# Properties predicted by machine learning for real and hypothetical materials

Calculations on non-crystalline (SiO2)0.631(Y2O3)0.19(ZrO2)0.179 with ML-r²SCAN+rVV10 (remark: a learned potential made the glass) yield a material density of 3.79 g/cm³.

Calculations on non-crystalline (SiO2)0.551(Al2O3)0.254(La2O3)0.196 with ML-r²SCAN+rVV10 (remark: a learned potential made the glass) yield a material density of 3.86 g/cm³.

With ML-r²SCAN+rVV10, we obtain for non-crystalline Si0.5Ti0.5O1.854N0.098 (remark: a learned potential made the glass) a material density of 2.96 g/cm³.

Calculations on non-crystalline (In2O3)0.538(SnO2)0.246(MgO)0.215 with ML-r²SCAN+rVV10 (remark: a learned potential made the glass) yield a material density of 6.48 g/cm³.

With ML-r²SCAN+rVV10, we obtain for non-crystalline (ZrO2)0.63(HfO2)0.24(TiO2)0.13 (remark: a learned potential made the glass) a material density of 6.31 g/cm³.

With ML-r²SCAN+rVV10, we obtain for amorphous Ta47Y31W11B11 oxynitride with 50% N (remark: a learned potential made the glass) a material density of 7.38 g/cm³.

With ML-r²SCAN+rVV10, we obtain for amorphous Sn55Co29Mg16 oxide (remark: a learned potential made the glass) a material density of 5.96 g/cm³.

With ML-r²SCAN+rVV10, we obtain for amorphous Zn59Si26W15 oxide (remark: a learned potential made the glass) a material density of 4.93 g/cm³.

Calculations on non-crystalline Hf0.8Mg0.2O1.158N0.428 with ML-r²SCAN+rVV10 (remark: a learned potential made the glass) yield a material density of 8.89 g/cm³.

With ML-r²SCAN+rVV10, we obtain for non-crystalline (B2O3)0.37(P2O5)0.33(K2O)0.26(Na2O)0.04 (remark: a learned potential made the glass) a material density of 2.35 g/cm³.

With ML-r²SCAN+rVV10, we obtain for non-crystalline (ZrO2)0.639(Al2O3)0.183(GeO2)0.178 (remark: a learned potential made the glass) a material density of 4.74 g/cm³.

With ML-DFT (r2SCAN), we obtain for amorphous Ni49N35Ta16 (remark: a learned potential made the glass) a material density of 9.26 g/cm³.

Calculations on non-crystalline (HfO2)0.62(SiO2)0.28(ZrO2)0.1 with ML-r²SCAN+rVV10 (remark: a learned potential made the glass) yield a material density of 7.00 g/cm³.

With ML-r²SCAN+rVV10, we obtain for non-crystalline Ge58Sb7Se35 (remark: a learned potential made the glass) a material density of 5.01 g/cm³.

With ML-r²SCAN+rVV10, we obtain for non-crystalline Ge17As8Te33S42 (remark: a learned potential made the glass) a material density of 4.00 g/cm³.

Calculations on non-crystalline (SnO2)0.895(Al2O3)0.105 with ML-r²SCAN+rVV10 (remark: a learned potential made the glass) yield a material density of 6.13 g/cm³.